These calculated values have been blurred a little, so none is exact

We ran approximate HSE06 on interstitial hydrogen beside nitrogen substituting for oxygen in o-HfO2 (Pca21) and found that its binding energy, neutral complex from neutral partners is 4.73 eV.
When a Si_Ge substitution beside a nitrogen atom occupying an oxygen site in rutile GeO2 (P42/mnm) is calculated with approximate HSE06 (remark: N_O–Si_Ge(+4) has rearranged away from the named sites), the +4/0 ionization level above the VBM is 1.13 eV.
We ran approximate HSE06 on the interstitial He atom [0] in germanium and found that its migration enthalpy (in all three dimensions) is 0.87 eV.
We ran approximate HSE06 on a complex of substitutional In on the Ga site and substitutional Li on the Ga site at nearest-neighbour separation in wurtzite GaN and found that its E(+1/0) − E_VBM is -0.12 eV.
When hafnium migration by the vacancy mechanism in Y2O3 (Ia-3) (bixbyite, on Y's site, paired with a vacancy of Y, charge -2) is calculated with approximate r2SCAN, the hopping barrier for long-range diffusion (in all three dimensions) is 3.58 eV.
When a nearest-neighbor pair of a magnesium atom occupying a boron site and a magnesium atom occupying a boron site in BN (F-43m) is calculated with approximate HSE06, the binding energy in the neutral charge state is 0.68 eV.
When the Sc vacancy paired with a H atom at an interstitial site in C-type Sc2O3 is calculated with approximate HSE06, the 0/-2 level relative to the VBM is 1.33 eV.
We ran approximate r2SCAN on the Ti interstitial in the +1 charge state in GaAs (F-43m) (zinc-blende, unpaired electrons: 3) and found that its migration barrier (in all three dimensions) is 1.43 eV.
When Ca on Al's site next to Ge on Al's site in wurtzite AlN (P63mc) is calculated with approximate HSE06, the ε(0/-2) above the valence band maximum is 5.5 eV.
We ran approximate HSE06 on a vacant O site as a nearest neighbour of Y on the Ti sublattice in anatase TiO2 and found that its reaction energy gain for Y_Ti(0) + v_O(+2) → Y_Ti–v_O(+2) is 0.16 eV.
We ran approximate HSE06 on C in place of one Si atom next to a H_i interstitial in 4H-SiC and found that its equilibrium binding energy at the conduction band's bottom is 0.94 eV.
When a single O vacancy as a nearest neighbour of a vacant La site in rhombohedral LaAlO3 (R-3c) is calculated with approximate HSE06, the transition level above valence band (-1/-2) is 4.37 eV.